Surrogate-model predictions

HfO2 [Pca21], P migration by the interstitial mechanism, polar orthorhombic, charge +1 by estimated r2SCAN => long-range migration barrier 1.1 eV
monoclinic ZrO2, Al_Zr-Si_Zr complex by ML-estimated HSE06 => pair binding energy (Al_Zr(+1) + Si_Zr(+1) → Al_Zr–Si_Zr(+2)) 0.7 eV
wurtzite BeO, magnesium atom occupying a beryllium site paired with an extra, interstitial copper atom by ML-estimated HSE06 => reaction energy gain for Mg_Be(0) + Cu_i(+2) → Mg_Be–Cu_i(+2) 0.18 eV
cubic Sc2O3, P on Sc's site next to Y on Sc's site by ML-HSE06 (remark: shallow levels aren't counted) => -2/-4 level, VBM-referenced 5.42 eV
bixbyite In2O3, nearest-neighbour pair of an extra N atom between lattice sites and the Cu_In substitutional defect by estimated HSE06 (remark: shallow levels aren't counted) => E_C − ε(+1/0) 0.94 eV
silicon, C on Si's site next to interstitial Mn by surrogate HSE06 => binding energy associated with C_Si(0) + Mn_i(+1) → C_Si–Mn_i(+1) 0.07 eV
2H-MoS2 [P63/mmc], Na interstitial beside a Zn atom occupying a Mo site by ML-predicted HSE06 => binding energy when E_F lies at the valence band's top 0.38 eV
CdTe [F-43m], vacancy-mediated Ge diffusion, zinc-blende, on Cd's site, paired with a vacancy of Cd, charge -2 by surrogate HSE06 => activation energy for migration 1.71 eV
cubic diamond (carbon), complex formed by interstitial carbon and vanadium in an interstitial position by ML-HSE06 => association energy for C_i[0] + vanadium_i[+2] → (C_i-vanadium_i)[+2] (positive = bound) 3.29 eV
alpha-Al2O3 [R-3c], B_Al-Ga_Al complex by surrogate HSE06 (remark: shallow levels aren't counted) => ε(-2/-4) − E_V 7.94 eV
β-Ga2O3 [C2/m], complex of the F_O substitutional defect and Te substituting for O at nearest-neighbour separation by ML-HSE06 (remark: shallow levels aren't counted) => +5/+3 ionization level above the VBM 0.6 eV
sinoite (Si2N2O), S occupying one O site immediately neighbouring the N_Si substitutional defect by ML-predicted HSE06 => charge-neutral pair binding energy 2.21 eV
4H-SiC [P63mc], substitutional Mg on the Si sublattice paired with a Na interstitial by ML-estimated HSE06 => binding energy (positive if they attract) (Mg_Si(-1) + Na_i(+1) → Mg_Si–Na_i(0)) 0.93 eV
SiGe, ordered as zinc blende (the real alloy is random), Mn-on-Si substitution as a nearest neighbour of Hf at a site normally held by Ge by ML-estimated HSE06 => binding energy for E_F pinned at mid-gap 0.38 eV
HfZrO4 [Pc], 1NN complex of the Al_Hf substitutional defect with Li on the Zr sublattice, an ordered alloy by ML-estimated HSE06 => binding energy (positive if they attract) (Al_Hf(-1) + Li_Zr(0) → Al_Hf–Li_Zr(-1)) 1.04 eV
β-Si3N4 [P63/m], substitutional Ca on the Si sublattice paired with substitutional Hf on the Si sublattice by ML-HSE06 (remark: shallow levels aren't counted) => energy of the -1/-2 transition above the valence band top 1.95 eV
anatase TiO2 [I41/amd], As on Ti's site next to C on O's site by ML-estimated HSE06 => binding energy associated with As_Ti(+1) + C_O(+6) → As_Ti–C_O(+7) 0.08 eV
h-BN, W_B-N_i pair by ML-estimated HSE06 (remark: shallow levels aren't counted) => thermodynamic charge transition level (+2/+1) from the valence band 1.12 eV
tungstenite (WS2) [P63/mmc], Fe on the W site beside Ag replacing a W atom by ML-predicted HSE06 (remark: shallow levels aren't counted) => thermodynamic charge transition level (-2/-3) from the valence band 1.41 eV
wurtzite ZnO, 1NN complex of P at a site normally held by O with Cu at a site normally held by Zn by surrogate HSE06 (remark: shallow levels aren't counted) => ε(+2/+1) referenced to the valence band edge 0.58 eV
wurtzite GaN, I_i, q = +1 by ML-predicted HSE06 => migration barrier 1.29 eV
quartz-type GeO2, C on O's site next to Sn on Ge's site by estimated HSE06 (remark: shallow levels aren't counted) => transition level below conduction band (+2/+1) 2.83 eV
ZrSiO4 [I41/amd], vacant Si site directly beside I occupying one O site by surrogate HSE06 (remark: shallow levels aren't counted) => thermodynamic charge transition level (+2/+1) from the valence band 1.44 eV
MgO [Fm-3m], nearest-neighbor pair of an extra, interstitial Ni atom and C on the O site by ML-HSE06 => pair binding energy (C_O(-2) + Ni_i(0) → C_O–Ni_i(-2)) 1.08 eV